Neither calculated nor measured, every value below is a machine-learned model's estimate of what the named method would find. Some random noise has been added.

The predicted neutral binding energy (referenced to the two isolated neutral defects, positive if pairing is favoured) for a defect pair in AlAs (F-43m) with Br on the As sublattice next to an extra Ti atom between lattice sites, using ML-estimated HSE06, is 0.2 eV.
Entry for HfSiO4 (I41/amd) with one S atom in an interstitial position sitting right next to substitutional Pt on the Hf site: ML-estimated HSE06 pair binding strength (energy by which the neutral pair lies below its separate neutral constituents) = 3.5 eV.
Within ML-estimated HSE06, the neutral complex binding energy for a defect pair in zinc-blende ZnTe with the C-on-Zn substitution next to a vacant Zn site comes to about 2.4 eV.
The short answer is that the ML-estimated HSE06 binding energy (energy released when two neutral defects form a neutral pair) for a single Se atom replacing O and an extra N atom between lattice sites side by side in Y2O3 is about 0.3 eV.
The ML-estimated HSE06 functional places the neutral-pair binding energy for 3C-SiC containing substitutional S on the C site and substitutional Ta on the Si site as nearest neighbours at about 0.9 eV.
In ML-estimated HSE06, the pair binding energy (energy of the isolated neutral defects minus that of the neutral pair) associated with the Ga-on-Zr substitution as a nearest neighbour of an extra O atom between lattice sites in monoclinic ZrO2 is 0.4 eV.
The ML-estimated HSE06 prediction for the pair binding energy of an added Ni atom on top of the layer and substitutional P on the Mo site side by side in monolayer MoTe2 (remark: all defects neutral) is 2.8 eV.
When a single O vacancy adjacent to Na at an interstitial site in quartz-type GeO2 is treated with ML-estimated HSE06, the neutral-state binding energy is 2.0 eV.
When Au on the Ca sublattice next to As occupying one F site in CaF2 is treated with ML-estimated HSE06, the binding energy (separated minus paired, all defects neutral) is 4.0 eV.
In this work, the pair binding strength (energy by which the neutral pair lies below its separate neutral constituents) for substitutional F on the O site directly beside one Y atom in place of a host Si atom in SiO2 (P3221) at the ML-estimated HSE06 level is 6.7 eV.
